Estimated by a model fitted to DFT

According to ML-estimated r2SCAN+rVV10, a film of titanium(0001) on lithium tantalate (11−20) (lithium niobate structure) (remark: this method failed a lab check: a work of adhesion's change between two substrates) has a work of separation of 3.1 J/m².
According to ML-estimated r2SCAN+rVV10, P2/c ZnWO4(110) on P63/mmc K3P(10-10) has a work of separation of 0.9 J/m².
According to ML-estimated r2SCAN+rVV10, tetragonal Si3Ge(210) [diamond structure (310)] on a cubic silver bromide (100) substrate has a work of separation of 1.1 J/m².
According to ML-estimated r2SCAN+rVV10, hexagonal AuSn(10-10) on a cubic lanthanum monosulfide (100) substrate has a work of separation of 1.4 J/m².
According to ML-estimated r2SCAN+rVV10, orthorhombic BaAg2(121) on a cubic LaZn(110) substrate has a work of separation of 1.3 J/m².
According to ML-estimated r2SCAN+rVV10, monoclinic barium orthotitanate (001) on a hexagonal lithium peroxide (10-10) substrate has a work of separation of 1 J/m².
At the ML-estimated r2SCAN+rVV10 level, a film of cadmium(0001) on niobium monoboride (111) (CrB structure) (remark: this method has passed no lab check, and failed one on pairs that react) shows a work of separation of 2.1 J/m².
At the ML-estimated r2SCAN+rVV10 level, trigonal titanium ditelluride (0001) on a rhombohedral Al6Ge5(11-20) substrate (remark: this method failed a lab check: work of separation) shows a work of separation of 0.7 J/m².
At the ML-estimated r2SCAN+rVV10 level, trigonal Ni2In3(01-11) on a tetragonal dimolybdenum nitride (101) substrate shows a work of separation of 3.3 J/m².
At the ML-estimated r2SCAN+rVV10 level, CrB-type tantalum monoboride (010) on an orthorhombic scandium(III) sulfide (001) substrate (remark: this method failed a lab check: work of separation) shows a work of separation of 2.1 J/m².
According to ML-estimated r2SCAN+rVV10, orthorhombic platinum silicide (100) on a cubic indium arsenide (100) substrate (remark: this method failed a lab check: work of separation) has a work of separation of 1.7 J/m².
According to ML-estimated r2SCAN+rVV10, trigonal Ni2In3(0001) on a tetragonal terbium oxytelluride (103) substrate (remark: this method failed a lab check: work of separation) has a work of separation of 0.9 J/m².
At the ML-estimated r2SCAN+rVV10 level, cubic Li2AgSb(100) on a cubic sodium bromide (100) substrate shows a work of separation of 0.4 J/m².
At the ML-estimated r2SCAN+rVV10 level, ε-Ni3N(11-21) on a trigonal Ho2O2Se(0001) substrate (remark: this method failed a lab check: work of separation) shows a work of separation of 1.4 J/m².
At the ML-estimated r2SCAN+rVV10 level, L12 NbRh3(111) on a trigonal silica(10-10) substrate (remark: this method failed a lab check: work of separation) shows a work of separation of 3.1 J/m².
According to ML-estimated r2SCAN+rVV10, tetragonal AlInAs2(100) [zincblende (110)] on a monoclinic arsenic trisulfide (010) substrate has a work of separation of 0.5 J/m².
According to ML-estimated r2SCAN+rVV10, L12 trinickel silicide (100) on a C49 hafnium digermanide (010) substrate has a work of separation of 4.3 J/m².
At the ML-estimated r2SCAN+rVV10 level, cubic YPt3(100) on a tetragonal Ti5Si4(001) substrate shows a work of separation of 5.3 J/m².
At the ML-estimated r2SCAN+rVV10 level, a film of magnesium(0001) on Ti-terminated lead titanate (100) (tetragonal perovskite structure) (remark: this method failed a lab check: a work of adhesion's change between two substrates) shows a work of separation of 1.4 J/m².
At the ML-estimated r2SCAN+rVV10 level, a film of zirconium(0001) on Zr-terminated zirconium tin carbide (0001) (211 MAX structure) (remark: this method has passed no lab check, and failed one on pairs that react) shows a work of separation of 3.5 J/m².
At the ML-estimated r2SCAN+rVV10 level, cubic HoTl(111) on a trigonal platinum diselenide (0001) substrate shows a work of separation of 2 J/m².
According to ML-estimated r2SCAN+rVV10, monoclinic scandium niobate (110) on a sillenite-type bismuth silicon oxide (110) substrate has a work of separation of 1.1 J/m².
At the ML-estimated r2SCAN+rVV10 level, Fm-3m Cu(100) on P4/nmm LaOBr(001) (remark: this method failed a lab check: work of separation) shows a work of separation of 0.4 J/m².
According to ML-estimated r2SCAN+rVV10, cubic Sc3InN(110) on a cubic gallium arsenide (110) substrate (remark: this method failed a lab check: work of separation) has a work of separation of 1.8 J/m².
At the ML-estimated r2SCAN+rVV10 level, hexagonal zirconium(0001) on an orthorhombic yttrium chromite (001) substrate (remark: this method failed a lab check: work of separation) shows a work of separation of 3.6 J/m².
At the ML-estimated r2SCAN+rVV10 level, tetragonal Cr5B3(001) on a CuAu-type NbIr(100) substrate shows a work of separation of 5.5 J/m².
According to ML-estimated r2SCAN+rVV10, cubic ruthenium aluminide (110) on a tetragonal xenon difluoride (101) substrate (remark: this method failed a lab check: work of separation) has a work of separation of 2.8 J/m².
According to ML-estimated r2SCAN+rVV10, tetragonal CuAu(001) on an orthorhombic Te2SO7(010) substrate (remark: this method failed a lab check: work of separation) has a work of separation of 0.6 J/m².
According to ML-estimated r2SCAN+rVV10, I4/mmm CaO2(001) on Fm-3m RbI(100) has a work of separation of 0.3 J/m².
At the ML-estimated r2SCAN+rVV10 level, cubic germanium telluride (100) on a trigonal CaCd2As2(10-11) substrate shows a work of separation of 0.6 J/m².
At the ML-estimated r2SCAN+rVV10 level, face-centered cubic rhodium(111) on a cubic Co2MnSi(111) substrate shows a work of separation of 4.8 J/m².
At the ML-estimated r2SCAN+rVV10 level, tetragonal Pd4Se(100) on an orthorhombic calcium stannate (100) substrate (remark: this method failed a lab check: work of separation) shows a work of separation of 1.6 J/m².